Machine-learning estimates, not calculations

Compound, Theory, Remark, Result
Pm-3m NdCd(111) on P6/mmm HfB2(0001), ML-estimated r2SCAN+rVV10, -, interface separation energy 4.11 J/m^2
film of cubic ScSe (100) on ζ-Fe2N-type W₂C (010), ML-estimated r2SCAN+rVV10, -, interface separation energy 2.46 J/m^2
film of tetragonal Sn (100) on orthorhombic BaBr₂ (001), ML-estimated r2SCAN+rVV10, this method failed a lab check: work of separation, interface separation energy 0.36 J/m^2
film of hexagonal Zr₅Ge₃ (0001) on hexagonal WS₂ (0001), ML-estimated r2SCAN+rVV10, this method failed a lab check: work of separation, interface separation energy 1.25 J/m^2
film of cubic NdSe (100) on tetragonal TmOI (001), ML-estimated r2SCAN+rVV10, this method failed a lab check: work of separation, interface separation energy 0.55 J/m^2
film of zircon-type CaCrO₄ (100) on zircon-type TbAsO₄ (100), ML-estimated r2SCAN+rVV10, -, interface separation energy 1.39 J/m^2
film of D019 Ti₃Al (0001) on trigonal BaMg₂Bi₂ (0001), ML-estimated r2SCAN+rVV10, this method failed a lab check: work of separation, interface separation energy 1.74 J/m^2
film of cubic perovskite KTaO₃ (110) on orthorhombic AgCuS (010), ML-estimated r2SCAN+rVV10, -, interface separation energy 0.71 J/m^2
Ta-terminated 211 MAX-type Ta₂AlC (0001) with a Ce (111) overlayer, ML-estimated r2SCAN+rVV10, "this method has passed no lab check, and failed one on pairs that react", work of interfacial separation per unit area 3.59 J/m^2
film of hexagonal Y₅Ge₃ (0001) on rhombohedral Bi₂Te₂S (0001), ML-estimated r2SCAN+rVV10, this method failed a lab check: work of separation, interface separation energy 1.92 J/m^2
film of orthorhombic Cu₂SnTe₃ (010) on rhombohedral RbTmS₂ (101̄4), ML-estimated r2SCAN+rVV10, this method failed a lab check: work of separation, interface separation energy 0.44 J/m^2
film of hexagonal GaN (112̄0) on orthorhombic Y₃TaO₇ (010), ML-estimated r2SCAN+rVV10, -, interface separation energy 1.37 J/m^2
Pm-3m LaPb3(110) on P42/nmc Nb4O5(100), ML-estimated r2SCAN+rVV10, -, interface separation energy 2.72 J/m^2
F-43m TiPtGe(100) on P63/mmc Na3P(0001), ML-estimated r2SCAN+rVV10, -, interface separation energy 1.43 J/m^2
film of cubic HoTl (110) on rhombohedral CsICl₂ (112̄0), ML-estimated r2SCAN+rVV10, this method failed a lab check: work of separation, interface separation energy 1.52 J/m^2
fluorite-type PbF₂ (111) with an Al (001) overlayer, ML-estimated r2SCAN+rVV10, this method failed a lab check: a work of adhesion's change between two substrates, work of interfacial separation per unit area 0.95 J/m^2
film of orthorhombic SrZrO₃ (001) on cubic TiCoSb (110), ML-estimated r2SCAN+rVV10, -, interface separation energy 2.18 J/m^2
film of ilmenite-type CaSnO₃ (011̄2) on cubic CsAu (110), ML-estimated r2SCAN+rVV10, -, interface separation energy 0.54 J/m^2
film of orthorhombic Ni₂Si (101) on α-Ga (100), ML-estimated r2SCAN+rVV10, -, interface separation energy 2.72 J/m^2
Im-3m Ta(110) on R-3m CaCN2(11-20), ML-estimated r2SCAN+rVV10, this method failed a lab check: work of separation, interface separation energy 1.24 J/m^2
film of rhombohedral KLaO₂ (101̄4) on tetragonal CuInS₂ (110), ML-estimated r2SCAN+rVV10, -, interface separation energy 0.75 J/m^2
film of rhombohedral HgIn (101̄4) on cubic Ba₃SnO (100), ML-estimated r2SCAN+rVV10, -, interface separation energy 1.46 J/m^2
film of spinel ZnCr₂O₄ (110) on tetragonal BaTiO₃ (110), ML-estimated r2SCAN+rVV10, -, interface separation energy 2.86 J/m^2
Pnma Na2S5(011) on P4/nmm BiOCl(001), ML-estimated r2SCAN+rVV10, -, interface separation energy 0.21 J/m^2